Estimates from a network trained on simulations for possibly hypothetical materials.

Cu3NiO4 (P-1) by ML-r2SCAN+U shifted to the HSE06 gap => refractive index extrapolated to infinite wavelength 2.49